Estimates, from a fitted model

# ML-estimated bandgap [eV]; ML-estimated total thermal conductivity [W/(cm K)]
Sr6(MgO3)5 4.74 0.0275
Hf0.1Ti0.9Se2 0.08 0.0303
NaTiPO5 3.49 0.0323
Li0.94Na0.06NiO2 0.49 0.077
In0.93Al0.07As (F-43m) 0.56 0.091
CaNd2O4 (Pnma) 5.04 0.0219
Pb0.68Sn0.32S 0.75 0.0070
Na2BaO2 4.38 0.0349
Ba2P1.8As0.2O7 6.32 0.0170
Rb0.75Cs0.25TaWO6 3.59 0.0188
NaYbSe1.85S0.15 1.90 0.0154
V2S5 0.79 0.0346
Ag2HgSbO4 2.01 0.0128
SnPdS4 1.28 0.108
Al0.62CuSe0.12Ga0.38S1.88 2.89 0.0238
Ge2BiPN2O5 3.46 0.0268